CsCu3S9SnY4 (Cmcm) / ML-r²SCAN / E(VB) − E(VB−1): 0.004 eV
As3Ge2O13Rh (P321) / ML-r²SCAN / E(VB) − E(VB−1): 0.003 eV
F12La2PoRb2 (P21) / ML-r²SCAN / E(VB) − E(VB−1): 0.082 eV
Sr2XeF8 (P-1) / ML-r2SCAN+rVV10 / E(VB) − E(VB−1): 0.166 eV